Estimates, from a fitted model

Columns: ML-estimated dielectric constant; ML-estimated band gap [eV]; ML-estimated volume per atom [Å³]; ML-estimated highest optical phonon frequency [THz]
Ba2Mg0.87Zn0.13WO6 is 18.8, 3.65, 13.34, 24.5
Sm4Hf3O12 is 21.5, 5.08, 13.54, 22.6
BaYEuO4 is 20.6, 3.83, 15.86, 17.8
Sr4SmB3O10 is 10.9, 5.80, 13.83, 39.3
NaMgVO4 is 8.0, 3.49, 11.96, 26.6
Sr2PrSbO6 is 17.4, 3.94, 14.70, 21.1
Rb1.08Fe1.66Ti6.92O16 is 26.5, 1.66, 12.06, 25.7
AlPSe4 is 7.9, 2.36, 26.9, 14.5
Cs3N is 10.9, 1.02, 43.8, 8.42
Na3B3H8O10 is 5.8, 6.39, 9.09, 109
KTmSe1.9S0.1 is 10.8, 3.15, 27.8, 6.36
Y3AsS2O is 16.3, 1.66, 21.7, 13.9
LaSrFe7O13 is 23.4, 1.88, 11.33, 21.9
Ca2PrNbO6 is 30.4, 3.87, 13.62, 22.6
Ca0.19Zn0.81O is 9.3, 3.51, 12.73, 18.1